ML-r²SCAN+rVV10 with HSE06 band edges gives Sn(Si) in monoclinic Si11As7 in P2/m, No. 10 (remark: further charges may be stable) a transition level ε(+1/0) measured down from the CBM of 1.39 eV.

ML-r2SCAN predicts that trigonal Rh9Fe2Mn in P3, No. 143 has a resistivity–mean free path product (ρλ) of 12.2 ×10⁻¹⁶ Ω m².

ML-r2SCAN gives Cu2Ni(PO4)2 in P1 (at 300 K) a median relaxation time τ of the heat carriers of 9.2 ps.

ML-r2SCAN gives tetragonal ZnNb4Ti in P4/mmm, No. 123 a bare conduction-electron plasma energy Ep of 5.07 eV.

ML-r²SCAN+rVV10 gives monoclinic C14H14S2O6Pt in C2/c, No. 15 a hole DOS effective mass of 9.0 m_0.

ML-r2SCAN gives orthorhombic SnBa2Se3F2 in Pnma, No. 62 a polaronic binding energy of a hole of 99 meV.

ML-r²SCAN+U predicts that monoclinic Nb2CrO5N in Cm, No. 8 has an E(VB) − E(VB−1) in the spin channel of the valence-band maximum of 0.124 eV.

ML-r2SCAN predicts that trigonal AuPt4Ni2Cu2Gd3 in P3m1, No. 156 has a bare conduction-electron plasma energy Ep of 3.34 eV.

ML-r2SCAN gives MgNbPd2 in P4/mmm a bare conduction-electron plasma energy Ep of 5.41 eV.

ML-r2SCAN predicts that tetragonal Fe15Mn4Nb in P4/mmm, No. 123 has a saturation magnetisation μ_0M_s of 1.849 T.

ML-r²SCAN + spin-orbit coupling gives rhombohedral CsKB2H8 in R-3m, No. 166 a r2SCAN band gap with spin-orbit coupling of 6.24 eV.

ML-r2SCAN gives orthorhombic ordered Ba0.5Ca0.5Nb5 in Pmmm, No. 47 a CIELAB lightness L* of 80.2.